ML estimates for real and hypothetical materials (not calculations):

We ran ML-r2SCAN+D3 on non-crystalline GeSbTe (atomic ratio Ge:Sb:Te = 8:30:62) (remark: a learned potential made the glass) and found that its formation energy is 0.01 eV/atom.
We ran ML-r2SCAN on a dilute Al solute in Pd (space group Fm-3m) and found that its heat of solution from its element is -2.68 eV.
We ran ML-r2SCAN on SrAc$_2$O$_4$ (space group Ima2, #46) and found that its electronic permittivity by r2SCAN is 3.87.
When HfGe$_2$TiO$_8$ (space group P-1, #2) (temperature: 300) is calculated with ML-r2SCAN, the mean lattice thermal conductivity with one isotope of each element at 300 K by the Boltzmann equation in r2SCAN is 8.6 W/(m K).